Machine-learning estimates, not calculations

{"compound": "P2₁/m ZrS₃ (001)/Fd-3m MgRh₂O₄ (110) interface", "method": "estimated r2SCAN+rVV10", "interface separation energy [J/m²]": 0.94}
{"compound": "P-3m1 La2O3(01-11) on Pna21 ZnGeN2(010)", "method": "estimated r2SCAN+rVV10", "interface separation energy [J/m²]": 1.44}
{"compound": "Pmmn Cu₃Al (100)/P-62m Pd₂Si (10-10) interface", "method": "estimated r2SCAN+rVV10", "interface separation energy [J/m²]": 3.09}
{"compound": "Fd-3m YRh2(111) on Fd-3m SrPd2(111)", "method": "estimated r2SCAN+rVV10", "interface separation energy [J/m²]": 3.36}
{"compound": "P6₃/mmc Tc (0001)/I4/mcm Hf₂Ge (211) interface", "method": "estimated r2SCAN+rVV10", "interface separation energy [J/m²]": 4.2}
{"compound": "Cd (0001) deposited on V-terminated V₂AlC (0001) (211 MAX type)", "method": "estimated r2SCAN+rVV10", "remark": "this method has passed no lab check, and failed one on pairs that react", "work of interfacial separation per unit area [J/m²]": 2.63}
{"compound": "Fm-3m Ca(111) on I41/amd LuPO4(100)", "method": "estimated r2SCAN+rVV10", "remark": "this method failed a lab check: work of separation", "interface separation energy [J/m²]": 1.12}
{"compound": "P6₃/mcm Zr₅Si₃ (10-10)/P6₃/mmc Mo₂GaC (0001) interface", "method": "estimated r2SCAN+rVV10", "interface separation energy [J/m²]": 4.97}
{"compound": "Pm-3m Ba3SnO(100) on Im-3m Fe(100)", "method": "estimated r2SCAN+rVV10", "interface separation energy [J/m²]": 1.68}
{"compound": "Pm-3m PdCu₃ (110)/P4₂/mnm MgF₂ (100) interface", "method": "estimated r2SCAN+rVV10", "remark": "this method failed a lab check: work of separation", "interface separation energy [J/m²]": 0.49}
{"compound": "La(001) on Ti5Si3(10−10) (Mn5Si3 structure)", "method": "estimated r2SCAN+rVV10", "remark": "this method has passed no lab check, and failed one on pairs that react", "work of interfacial separation per unit area [J/m²]": 2.42}
{"compound": "Pnnm CrB₄ (001)/P6₃mc PbI₂ (0001) interface", "method": "estimated r2SCAN+rVV10", "remark": "this method failed a lab check: work of separation", "interface separation energy [J/m²]": 0.63}
{"compound": "Pm-3m NbIr₃ (111)/Pm-3m ThTe (110) interface", "method": "estimated r2SCAN+rVV10", "interface separation energy [J/m²]": 3.09}
{"compound": "Fm-3m NiSi₂ (111)/R3m KNO₃ (11-20) interface", "method": "estimated r2SCAN+rVV10", "remark": "this method failed a lab check: work of separation", "interface separation energy [J/m²]": 0.42}
{"compound": "Fm-3m LaSe (100)/P2₁2₁2 Pd₇Se₄ (010) interface", "method": "estimated r2SCAN+rVV10", "interface separation energy [J/m²]": 2.34}
{"compound": "Pm-3n Nb3Te(111) on P-3m1 SrMg2As2(0001)", "method": "estimated r2SCAN+rVV10", "remark": "this method failed a lab check: work of separation", "interface separation energy [J/m²]": 2.26}